# Values estimated by a neural network for materials that may not exist (not calculations)

Calculations on trigonal Th2Se5 (P-3m1, No. 164) with ML-DFT-r2SCAN yield a static permittivity of 20.3.
With ML-r2SCAN+rVV10, we obtain for triclinic Gd8Lu7RhO24 (P-1, No. 2) (remark: without LO-TO splitting) a top optical phonon of 652 cm-1.
Calculations on a cubic RbI(100)/rhombohedral NaScO2(10-14) stack with ML-r2SCAN+rVV10 (remark: this method failed a lab check) yield a work of separation of 0.28 J/m².
With ML-DFT-r2SCAN, we obtain for the La_Ta + Ta_La antisite pair in tetragonal Ta2La (P42/mnm, No. 136) (charge: 0) an energy to exchange two nearby atoms of 1.79 eV.
Calculations on a native cadmium interstitial in tetragonal MgMn2CdTe4 (P-4m2, No. 115) (growth conditions giving the lowest defect formation energy) with ML-r2SCAN+rVV10 with HSE06 band edges (remark: further charges may be stable) yield a formation energy with Fermi level in mid gap of 1.84 eV.
With ML-r2SCAN+rVV10 with HSE06 band edges, we obtain for an orthorhombic BaZnF4(010)/cubic ZnSe2(110) junction a valence offset (film less substrate) of -4.15 eV.
With ML-RPBE, we obtain for the (0001) surface of GeS (R-3m) an adsorption energy of O by RPBE of 1.53 eV.
With ML-DFT-r2SCAN, we obtain for monoclinic Y2ScZn6Pt6 (C2/m, No. 12) a bulk modulus of 133 GPa.